At the ML-r2SCAN meta-GGA level, HfAl4Sb2O13 [C2/c] (at 300 K) shows an isotopically pure lattice thermal conductivity of 17.5 W/(m K).

At the ML-r²SCAN+rVV10 with HSE06 band edges level, the interface between Li(110) and Sn-terminated SrSnO<sub>3</sub>(010) shows a Schottky barrier height for electrons of -0.17 eV.

At the ML-r2SCAN meta-GGA level, LuSc<sub>3</sub>O<sub>6</sub> [C2] shows a modulus of rigidity (G) of 80 GPa.

At the ML-r2SCAN meta-GGA level, Ca<sub>3</sub>PI<sub>3</sub> [Pm-3m] shows a modulus of rigidity (G) of 22.8 GPa.

According to ML-DD-RSH-CAM, a Sn-on-C substitution in antifluorite dimagnesium carbide (remark: further charges may be stable) has a trap level E<sub>t</sub> − E<sub>v</sub> (0/+) of 0.49 eV.

At the ML-r²SCAN+rVV10 level, amorphous Ni83Ga10P7 oxide (remark: a learned potential made the glass) shows a mass density (ρ) of 5.26 g/cm³.

At the ML-r²SCAN+rVV10 level, Ba<sub>3</sub>ZrO<sub>5</sub> [I4/mcm] shows a m<sub>h</sub> of 1.38 m0.

At the ML-r2SCAN meta-GGA level, a (10-11)-oriented surface of La<sub>3</sub>Au<sub>2</sub>In<sub>3</sub> [P-62m] shows an electron work function of 3.24 eV.

According to ML-r2SCAN meta-GGA, LiBe6P7 [Cc] has an orientation-averaged linear expansion coefficient α(300 K) of 9.1 ppm/°C.

At the ML-r2SCAN meta-GGA level, ZrFeAs [P-62m] shows an ω<sub>p</sub> of 1.78 eV.

At the ML-r2SCAN meta-GGA level, manganese diphosphide [P4<sub>1</sub>2<sub>1</sub>2] shows a formation energy of -0.31 eV atom⁻¹.

At the ML-r²SCAN+rVV10 level, Tl<sub>2</sub>NbOCl<sub>5</sub> [I4mm] shows a m<sub>h</sub> of 1.14 m0.

According to ML-r²SCAN+rVV10 with HSE06 band edges, a film of TiN(100) [Fm-3m] on Cu<sub>2</sub>HgSiTe<sub>4</sub>(001) [I-42m] (remark: this method failed a lab check) has a Schottky barrier height for electrons of -0.03 eV.

According to ML-r2SCAN meta-GGA, a (3 1 0)-oriented surface of Li<sub>3</sub>Ca<sub>4</sub>Y<sub>3</sub>TeF<sub>24</sub> [P4/m] has a surface formation energy of 0.53 J/m2.

At the ML-HSEsol level, Si<sub>6</sub>AuH<sub>3</sub> [Cmc2<sub>1</sub>] (remark: without LO-TO splitting) shows a highest-frequency Γ mode without LO–TO splitting of 1748 cm-1.

According to ML-r²SCAN+rVV10 with HSE06 band edges, R-3 ZnSnF6(01-12) on R3m InGaZnO4(11-20), fit 2 has a barrier height for holes going from ZnSnF<sub>6</sub> to InGaZnO<sub>4</sub> of -3.40 eV.